| compound | symmetry | case | method | remark | result |
|---|---|---|---|---|---|
| O-terminated diamond(001) with a MgRh overlayer | - | - | ML-r2SCAN | - | interface energy per unit area -3.82 J m-2 |
| CaTh(AsO4)2 | Pmmn, No. 59 | - | ML-HSE06 | - | predicted band-gap energy 5.86 eV |
| terbium gallium garnet (Tb3Ga5O12) | - | - | ML-r2SCAN | - | bulk modulus B 179 GPa |
| SrPtBi2 | Cmmm | - | ML-r²SCAN+rVV10 | - | predicted band-gap energy 0.00 eV |
| MgBeCdTe3 | P-1 | Te on Mg's site | ML-DD-RSH-CAM | further charges may be stable | ε(+1/0) − E_v 0.73 eV |
| CsLiHgS2 | Cmme | N on S's site | ML-r²SCAN with HSE06 band edges | further charges may be stable | ε(+1/0) − E_v 0.81 eV |
| CaSrNF | R-3m, No. 166 | calculated at 300 K | ML-r²SCAN+rVV10 | - | lattice thermal conductivity without isotope scattering 4.1 W/(m·K) |
| Sc(0001)/ML ZrS3 junction | - | - | ML-r²SCAN+rVV10 with HSE06 band edges | this method failed a lab check | n-SBH -0.07 eV |
| In0.0625Ga0.9375As0.125P0.875/GaAs1−xPx (x = 0.625), (001) orientation, at the in-plane lattice constant of GaP | - | - | ML-HSE06 with spin–orbit coupling | this method failed a lab check | conduction band offset E_c(GaAs0.375P0.625) − E_c(In0.0625Ga0.9375As0.125P0.875) 0.01 eV |
| C12H8Br2VN4 | Pnnm, No. 58 | - | ML-HSE06 | - | predicted band-gap energy 2.70 eV |
| Sb(0001) on HfSiO4(100) | - | - | ML-r²SCAN+rVV10 | this method failed a lab check | separation work 0.35 J m-2 |
| SrAu2InGa | P4/nmm | (100) surface | ML-RPBE | - | hydrogen adsorption energy calculated with the RPBE functional -0.01 eV |
| MgSc3Mo2Pb2O12 | P-1 | - | ML-r²SCAN+U | - | predicted band-gap energy 1.29 eV |
| PtTe2/ML WS2 junction | - | - | ML-r²SCAN+rVV10 | - | work of separation without relaxation 0.27 J m-2 |
| U3Mn2FeAs2P4 | C2/m, No. 12 | - | ML-r²SCAN, quasi-harmonic to first order | - | mean linear thermal expansion coefficient at 300 K from r2SCAN 12.0 10⁻⁶/K |
| amorphous Ge21La14In7Te58 | - | - | ML-r²SCAN with HSE06's shift | a learned potential made the glass; this method failed a lab check | predicted Tauc band gap 0.86 eV |